Rough figures, taken from calculations and perturbed at random.

Approximate r²SCAN highest saddle-point energy for solute jumps for diffusion of Si-site S via Si vacancies in hexagonal carborundum (P6₃mc, 4H, doubly negative): 3.07 eV.
Checked the approximate HSE06 segregation energy from bulk Ge for Bi_Ge or Bi_Si at the Ge/Si(001) interface (1.69×10¹⁴ per cm²) and got -0.1 eV.
In this work, the segregation energy per defect for a Σ5(210) grain boundary in Cu with C in hole 1 at the approximate r²SCAN level is about -0.8 eV.
System: interstitial sodium at the interface of Si₀.₅Ge₀.₅ grown on (001)-oriented silicon (1.69×10¹⁴ per cm²) (remark: the alloy is an ordered stand-in); functional: approximate r²SCAN; interface segregation energy with respect to a bulk-like site in Si₀.₅Ge₀.₅: 0.00 eV.
Note that the approximate HSE06 (2+/4+) CTL below the CBM for a C_O-Ti_Hf pair in monoclinic hafnium(IV) oxide (P2₁/c) is 3.33 eV.
Within approximate HSE06, the pairing energy for neutral pair from neutral constituents (positive = bound) for a S_P-Sn_In pair in indium monophosphide comes to about -0.1 eV.
Within the approximate r²SCAN approximation, the (0/2+) CTL above the VBM for a Mg_Al-V_Al pair in aluminium nitride (remark: Mg_Al–v_Al(+2) can rearrange into a lower defect; the host may rearrange around Mg_Al–v_Al(+2); Mg_Al–v_Al can rearrange into a lower defect) takes the value about -0.68 eV.
Density functional theory with approximate r²SCAN puts the (+/4+) CTL above the VBM for B on C's site next to B on C's site in 3C-SiC (F-43m) (remark: at or just beyond a band edge in HSE06) at about -0.4 eV.
Approximate HSE06 migration energy for two-dimensional diffusion in the (0 0 1) plane for Mnᵢ migration in rhombohedral yttrium oxide fluoride (R3̄m, rhombohedral, doubly positive, unpaired electrons: 5) (remark: In r2SCAN the search met a form with two or more host atoms on other elements' sites, 2.6 eV under the path's top): about 3.4 eV.
For the pairing energy for F_O[+] + La_Hf[0] -> (F_O-La_Hf)[+] (positive = bound) of a F_O-La_Hf pair in monoclinic hafnium zirconate (Pc, an ordered alloy), approximate HSE06 yields about 0.06 eV.
The predicted energy of segregation from the bulk for Ga_Ge at film site 15 of the a-Ti₀.₅₀(Si,Ge)0.50/Si₀.₅Ge₀.₅ contact (wide sample 3, neighbors: 6 Ti, 1 Ge, 1 Si), using approximate HSE06 with spin–orbit coupling, is about -0.30 eV.
Within approximate HSE06 with spin–orbit coupling, the VBO (GaAs − In₀.₃₇₅Al₀.₃₁₂₅Ga₀.₃₁₂₅P) for GaAs/In0.375Al0.3125Ga0.3125P on GaAs(001) comes to about 0.86 eV.
With approximate HSE06, the metastable (2+/3+) CTL below the CBM for F on O's site next to N on O's site in anatase TiO2 (I41/amd) is 1.31 eV.
System: the interface between Ge and the Si(001) substrate; functional: approximate HSE06; CBO (Ge − Si): about 0.3 eV.
The [3 1̄ 0] migration barrier for As migration by the vacancy mechanism in TiSi2 (Fddd, C54, on Si's site, paired with a vacancy of Si), according to approximate r²SCAN, is about 0.94 eV.
